Estimates for ideal, clean interfaces

Nd<sub>2</sub>O<sub>2</sub>Se(0001) covered by TiS<sub>2</sub>(0001); estimated r2SCAN+rVV10; work of separation per unit area: 0.6 J/m²
Al<sub>5</sub>C<sub>3</sub>N(0001) covered by Pt<sub>2</sub>Te<sub>3</sub>(0001); estimated r2SCAN+rVV10 (remark: this method failed a lab check: work of separation); work of separation per unit area: 0.43 J/m²